Estimated by a model fitted to DFT

the Ho(0001) [P6₃/mmc]/Ti₂O₃(112̄0) [R3̄c] interface was studied in estimated r²SCAN+rVV10, where its work of separation equals 2.74 J/m².

the CuAl(001) [C2/m]/ZnFe₂O₄(100) [Fd3̄m] interface was studied in estimated r²SCAN+rVV10 (remark: this method failed a lab check: work of separation), where its work of separation equals 2.54 J/m².

Within estimated r²SCAN+rVV10, P-6m2 WC(11-20) on Pm-3m BaNbO3(110) is found to have a work of separation of 1.9 J/m².

the YCu₅(0001) [P6/mmm]/ThP(100) [Fm3̄m] interface was studied in estimated r²SCAN+rVV10, where its work of separation equals 2.17 J/m².

Fm-3m TaN(100) on Pm-3m LaPd3(100) was studied in estimated r²SCAN+rVV10, where its work of separation equals 2.67 J/m².

the LaPd₃(100) [Pm3̄m]/SrNbO₃(101) [Pnma] interface was studied in estimated r²SCAN+rVV10, where its work of separation equals 2.78 J/m².

Cmcm YSi(111) on P63/mmc Ti(10-11) was studied in estimated r²SCAN+rVV10, where its work of separation equals 3.16 J/m².

Within estimated r²SCAN+rVV10, the AlP(110) [F4̄3m]/YScO₃(001) [Pnma] interface is found to have a work of separation of 2.16 J/m².

the PtGe₂(110) [Pnnm]/CrB₄(100) [Pnnm] interface was studied in estimated r²SCAN+rVV10, where its work of separation equals 3.3 J/m².

the Mo₅Ge₃(110) [I4/mcm]/ZnP₂(001) [P4₃2₁2] interface was studied in estimated r²SCAN+rVV10 (remark: this method failed a lab check: work of separation), where its work of separation equals 1.93 J/m².

Within estimated r²SCAN+rVV10, the Ba₃SnO(110) [Pm3̄m]/LiO(0001) [P6₃/mmc] interface (remark: this method failed a lab check: work of separation) is found to have a work of separation of 1.15 J/m².

Within estimated r²SCAN+rVV10, the FeNi₃(111) [Pm3̄m]/AlF₃(0001) [R3̄c] interface (remark: this method failed a lab check: work of separation) is found to have a work of separation of 0.57 J/m².

CuZn(110) on HfSi(111) (FeB structure) was studied in estimated r²SCAN+rVV10 (remark: this method has passed no lab check, and failed one on pairs that react), where its work of separation equals 2.64 J/m².

Within estimated r²SCAN+rVV10, the Ni₃C(101̄4) [R3̄c]/TaTe₄(110) [P4/mcc] interface is found to have a work of separation of 2.11 J/m².

the PtSn₂(110) [Fm3̄m]/V(110) [Im3̄m] interface was studied in estimated r²SCAN+rVV10, where its work of separation equals 3.1 J/m².

Within estimated r²SCAN+rVV10, Pm-3m Ti3AlC(100) on F-43m GaAs(100) (remark: this method failed a lab check: work of separation) is found to have a work of separation of 3.01 J/m².

the ScS(100) [Fm3̄m]/MgWO₄(110) [P2/c] interface was studied in estimated r²SCAN+rVV10 (remark: this method failed a lab check: work of separation), where its work of separation equals 1.05 J/m².

R-3m HgIn(11-20) on P-6m2 WC(10-10) was studied in estimated r²SCAN+rVV10, where its work of separation equals 1.66 J/m².

the Ca(110) [Fm3̄m]/TbMg(100) [Pm3̄m] interface was studied in estimated r²SCAN+rVV10, where its work of separation equals 1.47 J/m².

Within estimated r²SCAN+rVV10, the interface between Pb(111) and OsO₂(110) (remark: this method has passed no lab check, and failed one on pairs that react) is found to have a work of separation of 1.36 J/m².

the Pd₇Se₄(100) [P2₁2₁2]/TiO₂(112) [I4₁/amd] interface was studied in estimated r²SCAN+rVV10 (remark: this method failed a lab check: work of separation), where its work of separation equals 0.74 J/m².

P63/mmc ZrNi3(10-10) on I41/amd TiO2(101) was studied in estimated r²SCAN+rVV10 (remark: this method failed a lab check: work of separation), where its work of separation equals 2.02 J/m².

Within estimated r²SCAN+rVV10, the SrSn(111) [Cmcm]/RuAl(100) [Pm3̄m] interface is found to have a work of separation of 3.19 J/m².

Within estimated r²SCAN+rVV10, the WB(001) [I4₁/amd]/Zr(101̄0) [P6₃/mmc] interface is found to have a work of separation of 4.76 J/m².

the Ru(0001) [P6₃/mmc]/NbRu(111) [P4/mmm] interface was studied in estimated r²SCAN+rVV10, where its work of separation equals 4.9 J/m².

Within estimated r²SCAN+rVV10, the Cu(100) [Fm3̄m]/ZnSiN₂(100) [Pna2₁] interface (remark: this method failed a lab check: work of separation) is found to have a work of separation of 2.12 J/m².

Within estimated r²SCAN+rVV10, the Sr(101̄1) [P6₃/mmc]/Na(100) [Im3̄m] interface is found to have a work of separation of 0.56 J/m².

the LuS(100) [Fm3̄m]/CuCrO₂(11̄02) [R3̄m] interface was studied in estimated r²SCAN+rVV10 (remark: this method failed a lab check: work of separation), where its work of separation equals 1.41 J/m².

Pnma PtGe(011) on P-6m2 NbN(10-10) was studied in estimated r²SCAN+rVV10, where its work of separation equals 1.25 J/m².

the CuAl(001) [C2/m]/Rh₂P(100) [Fm3̄m] interface was studied in estimated r²SCAN+rVV10, where its work of separation equals 5.53 J/m².

P6/mmm ThIr5(0001) on P21/m HfSe3(001) was studied in estimated r²SCAN+rVV10 (remark: this method failed a lab check: work of separation), where its work of separation equals 2.07 J/m².

P4/mmm FeNi(001) on P63/mmc BN(0001) was studied in estimated r²SCAN+rVV10 (remark: this method failed a lab check: work of separation), where its work of separation equals 0.92 J/m².